Calculated results with some random noise added

monoclinic ZrO2, Sc_Zr-Ta_Zr complex by approximate HSE06 -> transition level above valence band (+1/0) -0.27 eV
monoclinic HfO2, complex of F substituting for O and a Nb atom occupying a Hf site by approximate HSE06 -> thermodynamic +1/0 level above the valence band 4.28 eV
HfZrO4 (space group Pc), first-neighbour pair formed by a single Ta atom replacing Hf and Y occupying one Zr site, an ordered alloy by approximate HSE06 -> location of ε(0/-1) above the valence band edge 5.14 eV
silicon, Au on Si's site next to Ge on Si's site by approximate HSE06 (remark: at or just beyond a band edge in HSE06) -> +2/+1 level, VBM-referenced -0.57 eV
ZrSiO4 (space group I41/amd), N at an O site beside N at an O site by approximate HSE06 -> transition level above valence band (0/-2) 3.63 eV
corundum (Al2O3), Hf at an Al site beside Cl replacing an O atom by approximate HSE06 (remark: Cl_O–Hf_Al(0) has rearranged away from the named sites; the host may rearrange around Cl_O–Hf_Al(0); the host may rearrange around Cl_O–Hf_Al(-2)) -> E(0/-2) − E_VBM 7.92 eV
2H-MoS2 (space group P63/mmc), vacancy left by a missing S atom as a nearest neighbour of the Se-on-S substitution by approximate HSE06 (remark: Se_S–v_S(-1) has its parts in two layers; at or just beyond a band edge in HSE06) -> -1/-2 level relative to the VBM 1.78 eV